Estimates from a network trained on simulations for known or invented materials (not first-principles results):

* rhombohedral HgW6O12 (0001) surface (space group R-3): ML-r²SCAN surface energy 0.5 J/m2